WFe on amorphous HfO2 | ML-r²SCAN (remark: a learned potential made the glass) | unrelaxed W_sep 2.92 J/m^2